Neural-network predictions for known or invented materials

Calculations on melt-quenched amorphous Si–Y–La–O–N (16 at.% Si, 14.4 at.% Y, 8.6 at.% La, 50 at.% O and 11 at.% N) with an ML model of a learned potential yield a density of 4.6 g/cm³.
With ML-HSE06 + SOC, we obtain for Zn0.25Cd0.5Mg0.25S/Si0.59375Ge0.3125Sn0.09375 on GaP(001) (remark: this method failed a lab check) a hole barrier from the first layer into the second of -2.0 eV.
Calculations on the (041) face of Ba5Ta2O9(O2) (Cmcm, No. 63) (from the bulk band edges) with ML-DFT-r2SCAN yield an ionization energy of 3.7 eV.
Calculations on In migration by the vacancy mechanism in YCo2In (Fm-3m) (path: the easiest) with ML-r2SCAN on a learned potential's paths yield a migration barrier of 1.5 eV.
With ML-DFT-r2SCAN, we obtain for MgAl4As4S (R3m, No. 160) an electron effective mass of 0.4 electron masses.
With ML-DFT-HSE06, we obtain for the (001) surface of BaDyCo4O7 (Cmc21) (from the bulk band edges) (remark: 4f levels left out) an ionization energy of 5.1 eV.
Calculations on La3Os on amorphous ZrO2 with ML-DFT-r2SCAN (remark: a learned potential made the glass; this method failed a lab check) yield an effective work function of 3.6 eV.
With ML-DFT-HSE06, we obtain for In-site Mn in CuIn3P2Te2 (P-4m2, No. 115) (remark: further charges may be stable) a transition level above valence band (+1/0) of 0.0 eV.
With ML-HSE06 + SOC, we obtain for the In0.9375Ga0.0625As/Hg0.5Zn0.5S0.9375Se0.0625 interface (substrate: InP(001)) (remark: this method failed a lab check) a hole barrier from the first layer into the second of 0.9 eV.
With ML-DFT-r2SCAN, we obtain for the Bi3Pt/a-HfO2 interface, with 2 O/nm² at the interface (remark: a learned potential made the glass) a unrelaxed work of separation of 1.2 J/m².
Calculations on the indium arsenide/In0.9375Ga0.0625As0.75P0.25 interface (substrate: InP(001)) with ML-HSE06 + SOC (remark: this method failed a lab check) yield an electron barrier from the first layer into the second of 0.1 eV.
With ML-DFT-r2SCAN, we obtain for the (001) surface of Nd7Cd9O28 (Pm) a surface energy of 0.7 J/m².